Source of all values: a machine-learned model estimating the named method's output, not calculations or measurements. Some random noise has been added.

The segregation energy (minimum dopant energy over interface sites minus its energy within the semiconductor) for the In_Ge substitutional defect at the interface between PtIn2 and Ge (100) (remark: an idealized interface), according to estimated DFT-r2SCAN, is about -0.7 eV.
In this work, the defect binding energy (pair and separate parts all uncharged, positive means bound) for an added gold atom on top of the layer directly beside one silicon atom in place of a host W atom in 1L-WSe2 at the estimated DFT-HSE06 level is 1.2 eV.
When the hydrogen–hydrogen complex (H_{i}–H_{Ge}) in zinc-blende Si0.5Ge0.5 (F-43m, long-range-ordered alloy) is treated with estimated DFT-HSE06, the binding energy (positive if they attract) (between neutral defects) is 2.70 eV.
For an overlayer of Rh (111) on corundum-structured Al2O3 (0001) with chlorine at a dose of 1.0e15 cm^-2 at the buried interface (remark: this method failed a lab check: a work of adhesion's change between two substrates), estimated r2SCAN+rVV10 gives the film-substrate work of separation (including relaxation, with the impurity remaining on the surface where it is more stable) as about 0.8 J m⁻².
With exchange and correlation described by estimated DFT-HSE06, the binding energy for neutral pair from neutral constituents (positive = bound) for a complex of a vanadium interstitial defect and silicon-site scandium in sinoite (Si2N2O) is 5.71 eV.
If you need the relaxed work of separation for the Ag (111)/Ti-ended Ti5Si3 (0001) interface with carbon at an areal density of 10.5 nm^-2 (remark: this method has passed no lab check, and failed one on pairs that react), estimated r2SCAN+rVV10 gives 1.46 J m⁻².
